Compound & Symmetry & Functional & Elastic constant (C11) [GPa] \\
\hline
Pd$_{2}$Zn$_{4}$Sc$_{3}$Y$_{3}$ & Cm, no. 8 & ML-DFT-r2SCAN & 111 \\
Ir5Pb7 & I4mm & ML-DFT-r2SCAN & 155 \\
RuY$_{3}$O$_{7}$ & Cc, no. 9 & ML-DFT-r2SCAN & 255 \\
GaBe$_{2}$AgTe$_{4}$ & Cm, no. 8 & ML-r2SCAN+rVV10 and r2SCAN & 89 \\
BeHg$_{3}$S$_{4}$ & Pmn2$_{1}$, no. 31 & ML-r2SCAN+rVV10 & 99 \\
Mn$_{4}$Pd$_{3}$Ni & P2$_{1}$/m, no. 11 & ML-DFT-r2SCAN & 223 \\
HfLiRbO$_{3}$ & I$\bar{4}$, no. 82 & ML-DFT-r2SCAN & 102 \\
Co$_{4}$LaBa & P6/mmm, no. 191 & ML-DFT-r2SCAN & 120 \\
Co5Al4Ga & P4/mmm & ML-DFT-r2SCAN & 301 \\
Ti4Al2V3FeGe3 & P4/mmm & ML-DFT-r2SCAN & 213 \\
Mg3Y7O13F & R3c & ML-r2SCAN+U & 223 \\
Pb$_{4}$Fe$_{2}$Ba$_{3}$ & P$\bar{6}$, no. 174 & ML-DFT-r2SCAN & 55 \\
IrNi$_{6}$Fe & Pmmn, no. 59 & ML-DFT-r2SCAN & 368 \\
ordered Sc$_{2}$Se$_{0.75}$S$_{2.25}$ & P$\bar{3}$, no. 147 & ML-r2SCAN+rVV10 & 116 \\
PbFCl-type lanthanum sulfofluoride & - & ML-DFT-r2SCAN & 161 \\
In$_{4}$AgPdSr$_{2}$ & Amm2, no. 38 & ML-DFT-r2SCAN & 79 \\
Co$_{7}$Mg & P$\bar{6}$m2, no. 187 & ML-DFT-r2SCAN & 287 \\
Sr$_{3}$Zn$_{3}$Cu$_{2}$Si$_{2}$Ag$_{4}$ & R$\bar{3}$m, no. 166 & ML-DFT-r2SCAN & 112 \\
Ti$_{2}$Hf$_{3}$Ba$_{5}$Sb$_{10}$ & Pm$\bar{3}$m, no. 221 & ML-r2SCAN+rVV10 & 97 \\
W$_{3}$Ti$_{2}$Se$_{5}$O$_{25}$ & P422, no. 89 & ML-r2SCAN+U & 92 \\
Pt6AgTe & I4/mmm & ML-DFT-r2SCAN & 257 \\
Al$_{2}$NiBa & Cmcm, no. 63 & ML-DFT-r2SCAN & 117 \\
SnAg$_{2}$Ru$_{2}$ & P$\bar{3}$m1, no. 164 & ML-DFT-r2SCAN & 245 \\
TbCsP$_{4}$O$_{12}$ & C2/c, no. 15 & ML-DFT-r2SCAN & 83 \\
C$_{12}$H$_{9}$CdN$_{3}$O$_{4}$ & P$\bar{1}$, no. 2 & ML-r2SCAN+rVV10 & 32 \\
Ca3HfMgAl26N30 & P-1 & ML-DFT-r2SCAN & 351 \\
Rh$_{4}$TaHf & F$\bar{4}$3m, no. 216 & ML-DFT-r2SCAN & 351 \\
Sn$_{3}$Y$_{5}$As & P6$_{3}$/mcm, no. 193 & ML-DFT-r2SCAN & 140 \\
Hf$_{3}$Ge & Pm$\bar{3}$m, no. 221 & ML-DFT-r2SCAN & 160 \\
La3HfZn4 & R-3m & ML-DFT-r2SCAN & 93 \\
ScWSi4 & F-43m & ML-DFT-r2SCAN & 269 \\
PdIr$_{2}$Ca & Immm, no. 71 & ML-DFT-r2SCAN & 296 \\